Estimated by a model fitted to DFT

crystal; space group; case; method; remark; result
zinc-blende SiC; -; Be_i–Al_Si pair; ML-estimated HSE06 hybrid DFT; -; binding energy (energy cost of separating the pair) for neutral defects 3.25 eV
α-Al2O3; -; Fe_Al–Cl_O pair; ML-estimated HSE06 hybrid DFT; shallow levels aren't counted; ε(0/-) − E_v 6.84 eV
polar orthorhombic HfO2; Pca21, #29; O-vacancy-assisted migration of O-site P, +3 charge state; ML-estimated HSE06 hybrid DFT; -; migration barrier 1.56 eV